Machine-learning estimates, not calculations

[ML-r2SCAN+rVV10] trigonal TiSe2(0001)/orthorhombic BaPd(010) interface: work of interfacial separation = 1.24 J/m2
[ML-r2SCAN+rVV10] Pt(001)–B-type pentoxide-type Ta2O5(111) interface (remark: this method failed a lab check: a work of adhesion's change between two substrates): work of separation (WoS) = 1.03 J/m2
[ML-r2SCAN+rVV10] Fm-3m Al(111) on Fddd TiGe2(111): work of interfacial separation = 1.61 J/m2
[ML-r2SCAN+rVV10] hexagonal NbAu2(10-11)/trigonal MgI2(0001) interface (remark: this method failed a lab check: work of separation): work of interfacial separation = 0.42 J/m2
[ML-r2SCAN+rVV10] orthorhombic ZrSi2(021)/cubic Fe3Al(110) interface: work of interfacial separation = 3.27 J/m2
[ML-r2SCAN+rVV10] cubic Ni(100)/SiO2(100) (P4_12_12) interface (remark: this method failed a lab check: work of separation): work of interfacial separation = 2.33 J/m2
[ML-r2SCAN+rVV10] cubic TbHg(111)/hexagonal Nb5N6(0001) interface: work of interfacial separation = 3.42 J/m2
[ML-r2SCAN+rVV10] cubic LaNi2(110)/cubic Ta3Al2C(110) interface: work of interfacial separation = 3.83 J/m2
[ML-r2SCAN+rVV10] cubic BaSnO3(110)/orthorhombic GdScO3(001) interface: work of interfacial separation = 3.26 J/m2
[ML-r2SCAN+rVV10] cubic Ag(111)/hexagonal Nb3Se4(10-10) interface: work of interfacial separation = 1.23 J/m2
[ML-r2SCAN+rVV10] tetragonal AgGaS2(101)/tetragonal AlInAs2(100) [zincblende (110)] interface: work of interfacial separation = 1.06 J/m2
[ML-r2SCAN+rVV10] orthorhombic Ru2Si(001)/cubic LiF(100) interface (remark: this method failed a lab check: work of separation): work of interfacial separation = 0.3 J/m2